Estimates, from a fitted model

For each compound: ML-estimated Debye temperature Θ_D [K]; ML-estimated heat conductivity [W/mK]; ML-estimated energy of formation [eV/at.]; ML-estimated average volume per atom [Å³/atom]
ordered Hf0.5Zr0.5C is 620, 34, -1.09, 12.88
Pt0.94Li0.06 is 250, 53, -0.02, 15.01
Y0.9Pr0.1B6 (space group Pm-3m) is 690, 44, -0.46, 9.88
Ru0.5Au0.5 (space group P63/mmc) is 280, 43, 0.26, 15.16
BiLaTe is 200, 11, -1.32, 31.9
Bi2AgSr is 160, 17, -0.51, 29.2
PbRh3Nd is 230, 15, -0.53, 18.15
YSi2Ag2 is 350, 44, -0.42, 18.28